Estimated by a model fitted to DFT

{"compound": "Fm-3m Ca(110) on Fm-3m YP(100)", "method": "surrogate r2SCAN+rVV10", "work of separation [J m-2]": 0.97}
{"compound": "Ba3P4 (010)/Sr2NBr (10-14)", "method": "surrogate r2SCAN+rVV10", "work of separation [J m-2]": 0.48}
{"compound": "ScNiSb (110)/BaSnO3 (100)", "method": "surrogate r2SCAN+rVV10", "work of separation [J m-2]": 2.38}
{"compound": "interface between Co (0001) and Zr-terminated SrZrO3 (101) (orthorhombic perovskite type)", "method": "surrogate r2SCAN+rVV10", "remark": "this method failed a lab check: a work of adhesion's change between two substrates", "work of separation [J m-2]": 1.61}
{"compound": "Pb (100)/Ir (110)", "method": "surrogate r2SCAN+rVV10", "work of separation [J m-2]": 3.04}
{"compound": "YGa2 (10-11)/Pd4Se (110)", "method": "surrogate r2SCAN+rVV10", "work of separation [J m-2]": 3.6}
{"compound": "P63/mmc Mg(10-11) on P63/mmc MoTe2(0001)", "method": "surrogate r2SCAN+rVV10", "remark": "this method failed a lab check: work of separation", "work of separation [J m-2]": 0.55}
{"compound": "SrTl (100)/Ag2F (01-11)", "method": "surrogate r2SCAN+rVV10", "work of separation [J m-2]": 2.72}
{"compound": "Nb (100)/ZrAl3 (001)", "method": "surrogate r2SCAN+rVV10", "work of separation [J m-2]": 3.83}
{"compound": "NbTe4 (111)/ThTe (111)", "method": "surrogate r2SCAN+rVV10", "work of separation [J m-2]": 2.62}
{"compound": "GeSe (001)/Na2O (110)", "method": "surrogate r2SCAN+rVV10", "work of separation [J m-2]": 1.01}
{"compound": "Ta2B (101)/Ca (110)", "method": "surrogate r2SCAN+rVV10", "work of separation [J m-2]": 2.2}
{"compound": "rhombohedral BaTiO3 (11-20)/ZnSnAs2 (110)", "method": "surrogate r2SCAN+rVV10", "work of separation [J m-2]": 1.04}
{"compound": "Al3Sc(111) on Ti-ended PbTiO3(100) (tetragonal perovskite structure)", "method": "surrogate r2SCAN+rVV10", "remark": "this method failed a lab check: a work of adhesion's change between two substrates", "work of separation [J m-2]": 1.51}
{"compound": "I4/mcm Mo5Si3(100) on R-3m PdCoO2(0001)", "method": "surrogate r2SCAN+rVV10", "work of separation [J m-2]": 5.29}
{"compound": "rhombohedral Al2O3 (0001)/KTbS2 (0001)", "method": "surrogate r2SCAN+rVV10", "work of separation [J m-2]": 0.67}
{"compound": "P42/mnm RuO2(110) on Cmcm CaTi2O4(001)", "method": "surrogate r2SCAN+rVV10", "work of separation [J m-2]": 2.59}
{"compound": "Ba5Nb4O15 (0001)/LiNbO2 (0001)", "method": "surrogate r2SCAN+rVV10", "work of separation [J m-2]": 1.97}
{"compound": "Cu2SnTe3 (010)/RbDyO2 (10-14)", "method": "surrogate r2SCAN+rVV10", "remark": "this method failed a lab check: work of separation", "work of separation [J m-2]": 0.49}
{"compound": "P6/mmm YCu5(10-10) on P63/mmc MgMoN2(0001)", "method": "surrogate r2SCAN+rVV10", "remark": "this method failed a lab check: work of separation", "work of separation [J m-2]": 2.39}
{"compound": "LaRh (001)/FeP2 (101)", "method": "surrogate r2SCAN+rVV10", "remark": "this method failed a lab check: work of separation", "work of separation [J m-2]": 2.77}
{"compound": "NbRh3 (100)/PdSi (011)", "method": "surrogate r2SCAN+rVV10", "work of separation [J m-2]": 3.96}
{"compound": "NbPd3 (001)/Bi2O2Te (103)", "method": "surrogate r2SCAN+rVV10", "remark": "this method failed a lab check: work of separation", "work of separation [J m-2]": 2.54}
{"compound": "TiRe (100)/Ag3Sn (021)", "method": "surrogate r2SCAN+rVV10", "work of separation [J m-2]": 3.46}